Q: What does ML-r2SCAN+rVV10 with HSE06 band edges give for R-3m TlErS2(0001) on Pbca PdSe2(001) (remark: 4f levels left out)?
A: The valence offset (film less substrate) is 0.53 eV.

Q: What does ML-r2SCAN+rVV10 with HSE06 band edges give for the Ge4As2Te7 (0001) [R-3m]/InP (110) [F-43m] heterojunction?
A: The valence offset (film less substrate) is 0.69 eV.

Q: What does ML-r2SCAN+rVV10 with HSE06 band edges give for P21/c LaTaO4(100) on P-4m2 AlInP2(112) [zincblende (110)]?
A: The valence offset (film less substrate) is -3.17 eV.

Q: What does ML-r2SCAN+rVV10 with HSE06 band edges give for P212121 ZnO2H2(001) on Pnma LaGaO3(100)?
A: The valence offset (film less substrate) is -0.42 eV.

Task: estimate the ML-r2SCAN+rVV10 with HSE06 band edges result for I-42d CuGaSe2(110) on Immm Rb2PtS2(001).
Answer: valence offset (film less substrate) -0.97 eV

Q: What does ML-r2SCAN+rVV10 with HSE06 band edges give for the LaN (100) [Fm-3m]/NaInSe2 (10-14) [R-3m] heterojunction?
A: The valence offset (film less substrate) is 0.87 eV.

Task: estimate the ML-r2SCAN+rVV10 with HSE06 band edges result for the SrF2 (110) [Fm-3m]/AlSb (110) [F-43m] heterojunction.
Answer: valence offset (film less substrate) -6.20 eV

Task: estimate the ML-r2SCAN+rVV10 with HSE06 band edges result for the BiOCl (001) [P4/nmm]/SrS (100) [Fm-3m] heterojunction.
Answer: valence offset (film less substrate) -2.74 eV